Estimated by a model fitted to DFT

ML-estimated DFT-r2SCAN gives La migration by the interstitial mechanism in CdTe in F-43m (zinc-blende, charge +3) a migration barrier of 1.06 eV. ML-estimated DFT-r2SCAN predicts that cobalt hopping between interstitial positions in tetragonal O$_{2}$Zr (q=+1) has a migration barrier of 1.99 eV. surrogate DFT-r2SCAN predicts that palladium hopping between interstitial positions in cuprite Cu$_{2}$O (q=0) has a migration barrier of 0.61 eV. estimated DFT-r2SCAN predicts that silver hopping between interstitial positions in ordered ferroelectric HfO$_{4}$Zr (q=0) has a migration barrier of 1.16 eV. ML-predicted DFT-r2SCAN predicts that migration of the S$_{Cu}$–V$_{Cu}$ pair in fcc Cu has a migration barrier of 0.71 eV. surrogate DFT-r2SCAN predicts that vanadium hopping between interstitial positions in zincblende TeZn (q=+2) has a migration barrier of 1.25 eV. ML-estimated DFT-r2SCAN predicts that I migration by the interstitial mechanism in BN in F-43m (zinc-blende, charge -1) has a migration barrier of 2.5 eV. ML-predicted DFT-r2SCAN predicts that cadmium hopping between interstitial positions in wurtzite AlN (q=0) has a migration barrier of 0.59 eV. surrogate DFT-r2SCAN gives copper hopping between interstitial positions in 3C-CSi (q=+2) a migration barrier of 1.92 eV. ML-DFT-r2SCAN gives migration of the Li$_{C}$–V$_{C}$ pair in diamond-cubic C (q=+1) a migration barrier of 6.87 eV. ML-DFT-HSE06 gives Br migration by the interstitial mechanism in Si in Fd-3m (diamond-cubic, charge +3) a migration barrier of 2.17 eV. ML-estimated DFT-r2SCAN gives indium hopping between interstitial positions in tetragonal OSn (q=+3) a migration barrier of 0.83 eV.